Surrogate-model predictions

Q: What does ML-estimated hybrid DFT (HSE06) give for the Ti_Ga-As_i associate in zinc-blende GaAs?
A: The E_bind (Fermi energy at the conduction band edge, positive if bound) is 0.79 eV.

Task: estimate the ML-estimated hybrid DFT (HSE06) result for the C_Sn-Ca_Sn associate in tetragonal rutile SnO2.
Answer: E_bind (C_Sn[1+] + Ca_Sn[1+] ⇌ (C_Sn-Ca_Sn)[2+], positive if bound) 1.67 eV

Task: estimate the surrogate hybrid DFT (HSE06) result for the S_O-Na_i associate in sapphire (Al2O3) (remark: shallow levels aren't counted).
Answer: trap level E_t − E_v (3+/2+) 1.27 eV

Task: estimate the ML-predicted DFT (r2SCAN) result for diffusion of interstitial Br in BAs in F-43m, #216 (zinc-blende, singly positive).
Answer: migration barrier 1.77 eV

Q: What does ML-hybrid DFT (HSE06) give for the Ga_Si-H_Si associate in 4H-SiC (remark: shallow levels aren't counted)?
A: The trap level E_t − E_v (3−/4−) is 3.11 eV.

Q: What does ML-hybrid DFT (HSE06) give for the Ca_In-Hf_In associate in bixbyite In2O3 (remark: shallow levels aren't counted)?
A: The trap level E_t − E_v (1+/0) is 0.32 eV.

Task: estimate the ML-hybrid DFT (HSE06) result for the V_N-Li_i associate in hexagonal GaN.
Answer: E_bind (V_N[1+] + Li_i[1+] ⇌ (V_N-Li_i)[2+], positive if bound) -0.19 eV

Task: estimate the ML-predicted hybrid DFT (HSE06) result for Ta on Zr's site next to a vacancy of Hf in HfZrO4 in Pc (an ordered alloy) (remark: shallow levels aren't counted).
Answer: trap level E_t − E_v (1+/0) 1.39 eV

Q: What does estimated hybrid DFT (HSE06) give for Pt on Si's site next to vanadium (V, which isn't a vacancy) on Si's site in zinc-blende SiGe in F-43m (an ordered alloy) (remark: shallow levels aren't counted)?
A: The trap level E_t − E_v (1−/2−) is 0.94 eV.

Q: What does ML-estimated hybrid DFT (HSE06) give for Ta on Ca's site next to a vacancy of F in CaF2 in Fm-3m (remark: shallow levels aren't counted)?
A: The trap level E_t − E_v (1+/0) is 7.45 eV.

Task: estimate the ML-estimated DFT (r2SCAN) result for diffusion of interstitial Si in TaLiO3 in R3c, #161 (rhombohedral, doubly positive).
Answer: migration barrier 1.56 eV

Q: What does surrogate DFT (r2SCAN) give for I migration by the interstitial mechanism in TiO2 in I41/amd (anatase, charge +1)?
A: The migration barrier is 1.1 eV.